# A fitted model's guesses for materials that may not exist

We ran ML-r2SCAN shifted to the HSE06 gap on cubic H<sub>6</sub>IrNaSr (space group F-43m) and found that its α<sub>dir</sub>(589 nm) is 0.0 per μm.
When triclinic C<sub>10</sub>H<sub>10</sub>F<sub>2</sub>Te<sub>2</sub> (space group P-1) is calculated with ML-r2SCAN+rVV10, the predicted band-gap deformation potential dE_g/d ln V is 1.29 eV.
When triclinic C<sub>8</sub>H<sub>12</sub>ClNO<sub>4</sub>S (space group P-1) is calculated with ML-r2SCAN+rVV10 shifted to the HSE06 gap, the long-wavelength refractive-index anisotropy is 0.256.
We ran ML-r2SCAN+rVV10 on monoclinic Ba<sub>3</sub>Na<sub>3</sub>S<sub>2</sub>Se<sub>4</sub> (space group P2<sub>1</sub>) (at T = 300 K) and found that its thermal diffusivity α (lattice only) is 0.62 mm²/s.